Estimated by a model fitted to DFT

According to surrogate r2SCAN+rVV10, I-42d AgGaS2(110) on Cmc21 Bi2SiO5(110) has a work of separation of 0.88 J/m².
According to surrogate r2SCAN+rVV10, P63/mmc Hf(10-11) on Fm-3m Al(111) has a work of separation of 3.12 J/m².
At the surrogate r2SCAN+rVV10 level, cubic TaN(100)/RbF(100) (remark: this method failed a lab check: work of separation) shows a work of separation of 0.51 J/m².
According to surrogate r2SCAN+rVV10, ScGe(010)/SrZnF4(001) (remark: this method failed a lab check: work of separation) has a work of separation of 1.19 J/m².
According to surrogate r2SCAN+rVV10, ZrSi2(001)/Ag(110) has a work of separation of 1.98 J/m².
According to surrogate r2SCAN+rVV10, Ru5Si3(010)/Hf3Ge2(111) has a work of separation of 4.37 J/m².
At the surrogate r2SCAN+rVV10 level, Nb2C(100)/TmAu(110) shows a work of separation of 3.17 J/m².
According to surrogate r2SCAN+rVV10, R-3m Pt2Te3(0001) on Pn-3m SiC2N4(100) (remark: this method failed a lab check: work of separation) has a work of separation of 0.31 J/m².
At the surrogate r2SCAN+rVV10 level, BeAl2O4(010)/BaF2(110) shows a work of separation of 1.18 J/m².
According to surrogate r2SCAN+rVV10, RuAl(110) on AlPO4(10−12) (berlinite structure) (remark: this method failed a lab check: a work of adhesion's change between two substrates) has a work of separation of 0.92 J/m².
According to surrogate r2SCAN+rVV10, Lu(10-11)/OsAl2(101) (remark: this method failed a lab check: work of separation) has a work of separation of 3.44 J/m².
At the surrogate r2SCAN+rVV10 level, In(110)/hexagonal C(0001) shows a work of separation of 0.3 J/m².
According to surrogate r2SCAN+rVV10, PdCoO2(01-15)/Cs2ZrCl6(100) (remark: this method failed a lab check: work of separation) has a work of separation of 0.58 J/m².
At the surrogate r2SCAN+rVV10 level, Hf2Ge(112)/Ir(110) shows a work of separation of 5.24 J/m².
At the surrogate r2SCAN+rVV10 level, BaTi2O5(10-1)/SiGe(110) shows a work of separation of 1.42 J/m².
At the surrogate r2SCAN+rVV10 level, MgSe(100)/RuS2(100) shows a work of separation of 1.3 J/m².